Estimated by a model fitted to DFT

Pnma Nb2C(100) on P63/mmc PtSn(10-11) by ML-r2SCAN+rVV10 → work of interfacial separation 3.44 J/m2
VTc(110)/trigonal GeO₂(101̄0) stack by ML-r2SCAN+rVV10 (remark: this method failed a lab check: work of separation) → work of interfacial separation 3.3 J/m2
Mg(101̄1)/cubic TaN(100) stack by ML-r2SCAN+rVV10 → work of interfacial separation 1.78 J/m2
WC(112̄0)/ZrGe₂(010) stack by ML-r2SCAN+rVV10 → work of interfacial separation 3.59 J/m2
YNi₂(100)/ZrC(100) stack by ML-r2SCAN+rVV10 → work of interfacial separation 2.62 J/m2
Pm-3m YbIn(110) on Fm-3m NaCl(100) by ML-r2SCAN+rVV10 (remark: this method failed a lab check: work of separation) → work of interfacial separation 0.36 J/m2
Sm(0001)/YPt₂(111) stack by ML-r2SCAN+rVV10 → work of interfacial separation 3.34 J/m2
VB₂(101̄2)/cubic ZnS(100) stack by ML-r2SCAN+rVV10 (remark: this method failed a lab check: work of separation) → work of interfacial separation 2.07 J/m2
GdScO₃(110)/LaGaO₃(110) stack by ML-r2SCAN+rVV10 → work of interfacial separation 3.19 J/m2
In(001)/Cs₂P₃(111) stack by ML-r2SCAN+rVV10 (remark: this method failed a lab check: work of separation) → work of interfacial separation 0.4 J/m2
Cd(101̄0)/Nb₃Te₄(101̄0) stack by ML-r2SCAN+rVV10 → work of interfacial separation 1.05 J/m2
Ga₂AsP(001) [zincblende (100)]/LaN(100) stack by ML-r2SCAN+rVV10 → work of interfacial separation 1.82 J/m2
Be(0001)/MgO(110) interface by ML-r2SCAN+rVV10 (remark: this method failed a lab check: a work of adhesion's change between two substrates) → work of separation (WoS) 1.79 J/m2
InSb(110)/ZrSe₂(0001) stack by ML-r2SCAN+rVV10 → work of interfacial separation 0.23 J/m2
Cu₂SnTe₃(121)/Ta₅Si₃(110) stack by ML-r2SCAN+rVV10 → work of interfacial separation 2.75 J/m2
CuPd(110) on N-ended TaN(10−12) (tungsten carbide structure) by ML-r2SCAN+rVV10 (remark: this method has passed no lab check, and failed one on pairs that react) → work of separation (WoS) 2.14 J/m2